Machine-learning estimates, not calculations

We ran surrogate r2SCAN+rVV10 on the Hf3AlN (010) [Cmcm]/CoPt (100) [P4/mmm] interface and found that its work of separation is 4.85 J/m².

When P6/mmm BaAg5(10-10) on Fm-3m MgO(100) is calculated with surrogate r2SCAN+rVV10 (remark: this method failed a lab check: work of separation), the work of separation is 0.62 J/m².

We ran surrogate r2SCAN+rVV10 on the SiC2N4 (110) [Pn-3m]/LiZnP (110) [F-43m] interface and found that its work of separation is 0.52 J/m².

When Pm-3n Mo3Ge(111) on C2/m Nb2Se(100) is calculated with surrogate r2SCAN+rVV10, the work of separation is 2.84 J/m².

We ran surrogate r2SCAN+rVV10 on the BN (110) [F-43m]/LiF (100) [Fm-3m] interface and found that its work of separation is 0.44 J/m².

When the TlBr (110) [Pm-3m]/UO3 (100) [Pm-3m] interface is calculated with surrogate r2SCAN+rVV10, the work of separation is 0.55 J/m².

When Pm-3m ZrIr3(100) on C2/m Ni3Sn4(100) is calculated with surrogate r2SCAN+rVV10, the work of separation is 3.98 J/m².

When the FePt (101) [P4/mmm]/VS4 (11-1) [C2/c] interface is calculated with surrogate r2SCAN+rVV10 (remark: this method failed a lab check: work of separation), the work of separation is 1.57 J/m².

We ran surrogate r2SCAN+rVV10 on the Zr (0001) [P63/mmc]/SnS2 (0001) [P-3m1] interface (remark: this method failed a lab check: work of separation) and found that its work of separation is 3.41 J/m².

When Pm-3m NdHg(110) on Pm-3m SrTiO3(100) is calculated with surrogate r2SCAN+rVV10 (remark: this method failed a lab check: work of separation), the work of separation is 1.89 J/m².

When CuPd(110) on Sr-ended SrHfO3(010) (orthorhombic perovskite structure) is calculated with surrogate r2SCAN+rVV10 (remark: this method failed a lab check: a work of adhesion's change between two substrates), the work of separation is 1.14 J/m².

We ran surrogate r2SCAN+rVV10 on P63/mmc Co(10-10) on P-3m1 SrMg2Sb2(0001) (remark: this method failed a lab check: work of separation) and found that its work of separation is 1.95 J/m².

When the TiIr3 (100) [Pm-3m]/LaPd3 (100) [Pm-3m] interface is calculated with surrogate r2SCAN+rVV10, the work of separation is 4.51 J/m².

We ran surrogate r2SCAN+rVV10 on C2/m TiO(20-1) on P63/mmc MoSe2(0001) (remark: this method failed a lab check: work of separation) and found that its work of separation is 0.98 J/m².

We ran surrogate r2SCAN+rVV10 on the Ti8C5 (01-12) [R-3m]/KLaS2 (10-14) [R-3m] interface (remark: this method failed a lab check: work of separation) and found that its work of separation is 0.89 J/m².

We ran surrogate r2SCAN+rVV10 on the Ti5Si3 (0001) [P63/mcm]/FeAl6 (001) [Cmcm] interface and found that its work of separation is 3.34 J/m².